Estimates for ideal, clean interfaces

Formula & Method & Work of separation [J/m^2] \\
\hline
Ga(100) [Cmce] grown on Cu(110) [Fm-3m] & ML-r2SCAN+rVV10 & 2.5 \\
RbAgO(110) [I4/mmm] grown on CaGeN2(110) [I-42d] & ML-r2SCAN+rVV10 & 0.7 \\
P4/mbm Hf3Si2(110) on I4/mcm Nb5Ge3(110) & ML-r2SCAN+rVV10 & 4.1 \\
Al(110) [Fm-3m] grown on HfIr3(111) [Pm-3m] & ML-r2SCAN+rVV10 & 4.4 \\